formula  space group  system  functional  remark  result
Ba₃In₂MoO₉  P-3m1  -  ML-r2SCAN meta-GGA  -  bulk modulus 141 GPa
amorphous Cu78N10Ti8Ni4  -  -  ML-r2SCAN meta-GGA  a learned potential made the glass; the modulus is about 15% above a fully relaxed glass's  Young's modulus 91 GPa
CaRhB  P4/nmm  (111) surface  ML-r2SCAN+rVV10  -  work function 3.44 eV
Y₂O₃/Al₂O₃-doped GeO₂ glass (11.4 mol% Y₂O₃ and 2.9 mol% Al₂O₃)  -  -  ML-r2SCAN meta-GGA  a learned potential made the glass  static dielectric constant 9.4
Sc12H14CdN4O7Te  Cc  -  ML-r2SCAN+rVV10  -  mean electron mass 2.9 electron masses
AgMg(110) on MgF2(110) (rutile structure)  -  -  ML-r2SCAN+rVV10  this method failed a lab check  work of separation 0.72 J/m²
orthorhombic Si₂N₂O(110)/cubic ZrO₂(111)  -  -  ML-r2SCAN+rVV10 with HSE06 band edges  -  valence offset (film less substrate) 1.23 eV
NbPdGa  Pnma  Nb_Pd + Pd_Nb antisite pair, charge: 0  ML-r2SCAN meta-GGA  -  energy to exchange two nearby atoms 1.42 eV